A fitted model's guesses for known or invented materials:

[ML-DFT (r2SCAN)] InAlAs2(001)–VSn2 interface: interfacial energy per unit area (γ_int) = 0.72 J m-2
[ML-DFT (r2SCAN)] β-Ga2O3(100)–Ti5Sn3 interface: interfacial energy per unit area (γ_int) = -2.45 J m-2